Machine-learning estimates for known or invented materials

(10-10)-oriented BaCaInS3 surface [P63/m], from the bulk band edges
functional: ML-r2SCAN
ionization potential: 3.7 eV

(010)-oriented ThCu3Sn3O8 surface [Pmmn], from the bulk band edges
functional: ML-HSE06
ionization potential: 5.3 eV